Predictions of a model fitted to DFT for possibly hypothetical materials (not simulated directly):

the β-Ga$_{1.75}$In$_{0.25}$O$_3$/β-Al$_{0.75}$In$_{0.5}$Ga$_{0.75}$O$_3$ interface, strained to β-Sc$_2$Se$_3$ ($\bar{2}$01) was studied in an ML model of a dielectric-dependent hybrid + SOC (remark: this method failed a lab check), where its hole barrier from the first layer into the second equals -0.11 eV. Mo$_2$S$_5$ (molybdenum sulfide) (space group Pmn2$_1$) was studied in ML-HSE06 with spin-orbit coupling, where its predicted band gap equals 1.39 eV. KMn$_6$(P$_3$O$_{10}$)(P$_2$O$_7$)$_2$ (space group P2$_1$/m) was studied in ML-r2SCAN+U, where its predicted band gap equals 4.00 eV. glassy Sb–Se (26 at.% Sb and 74 at.% Se) was studied in an ML model of a learned potential, where its density equals 4.98 g/cm³. Sr$_8$P$_{10}$Pd$_5$Au$_5$ (space group C2/c) was studied in ML-r²SCAN, where its predicted band gap equals 0.00 eV. MgMn$_6$AlCrO$_{10}$ (space group P2$_1$) was studied in ML-HSE, where its predicted band gap equals 2.27 eV. Within ML-r2SCAN+rVV10 with HSE06 band edges, hexagonal MoS$_2$(0001) with a hexagonal WC(11$\bar{2}$0) overlayer (remark: this method failed a lab check) is found to have an electron barrier of 0.54 eV. Within ML-r²SCAN, AlAs(110) contacted by Mo$_2$S$_3$ is found to have an interface energy of 0.60 J/m². Within ML-r²SCAN, LiNb8Mo4N16 (space group P4/mmm) is found to have a bulk modulus of 295 GPa. Ce$_2$SeS$_2$ (space group P$\bar{3}$m1) was studied in ML-r²SCAN, where its mean lattice thermal conductivity with one isotope of each element at 300 K by the Boltzmann equation in r2SCAN equals 3.4 W/(m K). The (001) surface of Nb3Co3Ag2 (space group P42/n) was studied in ML-r²SCAN, where its surface energy equals 1.40 J/m2. Within ML-DD-RSH-CAM with spin-orbit coupling, LaYSc$_2$O$_6$ (lanthanum yttrium scandium oxide) (space group Pmc2$_1$) is found to have a predicted band gap of 7.32 eV. Within ML-r2SCAN+rVV10 with HSE06 band edges, cubic SiC$_2$N$_4$(111) with a CaF2-type NiSi$_2$(110) overlayer (remark: this method failed a lab check) is found to have an electron barrier of 2.84 eV. Within ML-r2SCAN+rVV10 with HSE06 band edges, H on Se's site in Cd5Te4Se (space group P3m1) (in the growth that favours it most) (remark: further charges may be stable) is found to have a formation energy with Fermi level in mid gap of 1.57 eV. Y$_2$MoO$_5$ (yttrium molybdenum oxide) (space group P4/m) was studied in ML-r2SCAN+U and HSE06, where its electronic permittivity equals 4.76. Within ML-r2SCAN+rVV10, Er$_7$TaI$_{12}$ (erbium tantalum iodide) (space group R$\bar{3}$) is found to have a bulk modulus of 22.9 GPa. InP(001) contacted by EuSi$_2$ was studied in ML-r2SCAN with HSE06 band edges (remark: this method failed a lab check), where its electron barrier equals 0.17 eV. Within ML-r2SCAN+rVV10 with HSE06 band edges, a film of cubic C(111) on TiO$_2$(101) (P4$_2$/mnm), fit 2 is found to have a valence offset (film less substrate) of 1.37 eV. A $\mathrm{Fe_{Cd}}$ center in HgCd$_7$Te$_8$ (mercury cadmium telluride) (space group F$\bar{4}$3m) was studied in ML-r2SCAN+rVV10 with HSE06 band edges (remark: further charges may be stable), where its transition level above valence band (+1/0) equals 0.32 eV. Within ML-r2SCAN+rVV10, C$_5$H$_{12}$ClSO (space group P2$_1$/c) is found to have a mean electron mass of 3.6 m_e. RbZn(HSeO$_3$)$_2$Br (space group P2/c) was studied in ML-r²SCAN, where its static permittivity equals 6.44. Within ML-r2SCAN+rVV10 with HSE06 band edges, tetragonal AlInAs$_2$(001) [zincblende (100)] with a monoclinic Nb$_2$Se(001) overlayer (remark: this method failed a lab check) is found to have an electron barrier of 0.74 eV. Within ML-r²SCAN, H-terminated diamond(110) contacted by ZrNi$_2$Ga is found to have an interface energy of 0.49 J/m². a film of tetragonal Ba$_3$In$_2$O$_6$(001) on orthorhombic K$_2$S$_3$(010) was studied in ML-r2SCAN+rVV10 with HSE06 band edges, where its valence offset (film less substrate) equals -0.62 eV. The (10-10) surface of MoNiGe3 (space group P63/mmc) was studied in ML-r²SCAN, where its surface energy equals 1.19 J/m2. Within ML-r2SCAN+U, Ba$_2$CoGaO$_5$ (barium cobalt gallium oxide) (space group P1) is found to have a mean electron mass of 23.8 m_e. Pnna BiNbO4(010) on P-3m1 BaMg2Bi2(10-11), fit 4 was studied in ML-r2SCAN+rVV10 (remark: this method failed a lab check), where its work of separation equals 1.03 J/m². A (11$\bar{2}$0) slab of CaTe (calcium telluride) (space group P6$_3$mc) was studied in ML-r²SCAN, where its ionization energy equals 5.51 eV. A $\mathrm{Hf_{W}}$ center in alpha-HfW$_2$O$_8$ (in the growth that favours it most) was studied in ML-r2SCAN with HSE06 band edges (remark: further charges may be stable), where its formation energy with Fermi level in mid gap equals 2.59 eV. Within ML-r²SCAN, glassy SiScMgON (31.3 at.% Si, 5.3 at.% Sc, 1.1 at.% Mg, 43.6 at.% O and 18.7 at.% N) (remark: a learned potential made the glass) is found to have a predicted gap with tail states of 3.25 eV. SiO$_2$/HfO$_2$ (amorphous, oxide dipole layer with Na/Nb = 50/50) was studied in ML-r²SCAN (remark: a learned potential made the glass; this method failed a lab check; the HfO2 is largely crystalline), where its threshold shift equals -1.029 V. Within ML-r2SCAN with HSE06 band edges, a $\mathrm{Ni_{Ge}}$ center in Be$_2$GeSiP$_4$ (space group I$\bar{4}$) (in the growth that favours it most) (remark: further charges may be stable) is found to have a formation energy with Fermi level in mid gap of 1.94 eV.